Machine-learning estimates, not calculations

Within ML-predicted HSE06, the complex formed by platinum incorporated on the carbon sublattice and yttrium incorporated on the silicon sublattice in 4H-SiC (space group P6_3mc) is found to have a binding energy Eb (energy released on pairing) for Pt_C^{1-} + Y_Si^{1-} ⇌ (Pt_C-Y_Si)^{2-} of 0.32 eV.
Within ML-HSE06, Sn on Hf's site next to Sr on Hf's site in HfO2 (space group Pca21) (remark: shallow levels aren't counted) is found to have a trap depth Ec − Et (0/2−) of 4.78 eV.